Surrogate-model predictions for known or invented materials (not calculations).

Calculations on an O interstitial (O_i) in MoGeO4 in F-43m with ML-r2SCAN with HSE06 band edges (remark: further charges may be stable) yield an ε(0/1+) − E_v of 0.91 eV. Calculations on Mg incorporated on the Cu sublattice (Mg_Cu) in La2Cu2O2TeS in P4mm with ML-r2SCAN with HSE06 band edges (remark: further charges may be stable) yield an ε(0/1+) − E_v of 2.02 eV. Calculations on Nb incorporated on the Si sublattice (Nb_Si) in Be2Si2Sb3P in C2 with ML-r2SCAN with HSE06 band edges (remark: further charges may be stable) yield an ε(0/1+) − E_v of 0.15 eV. Calculations on interstitial S in NiGeS3 in R3c with ML-HSE06 hybrid DFT (remark: further charges may be stable) yield an ε(0/1+) − E_v of 0.64 eV. Calculations on a N interstitial (N_i) in Ga3BN4 in Cm with ML-HSE06 hybrid DFT (remark: further charges may be stable) yield an ε(0/1+) − E_v of 1.24 eV. With ML-r2SCAN+rVV10 with HSE06 band edges, we obtain for F incorporated on the O sublattice (F_O) in Ca12H12Br2CdN2O2 in P-1 (remark: further charges may be stable) an ε(0/1+) − E_v of 2.09 eV. With ML-r2SCAN with HSE06 band edges, we obtain for Cl incorporated on the O sublattice (Cl_O) in Bi2SnO5 in Cmc21 (remark: further charges may be stable) an ε(0/1+) − E_v of 3.07 eV. Calculations on the Hf vacancy (V_Hf) in Cu2MnHfS4 in Cc with ML-HSE06 hybrid DFT (remark: further charges may be stable) yield an ε(0/1+) − E_v of 0.06 eV.